Estimated by a model fitted to DFT

When Al(100)/Ni₃Sn₄(100) is calculated with ML-r2SCAN+rVV10, the ideal work of separation (W_sep) is 2.84 J m⁻².
We ran ML-r2SCAN+rVV10 on LiTl(110)/Mo₃Ge(100) and found that its ideal work of separation (W_sep) is 2.26 J m⁻².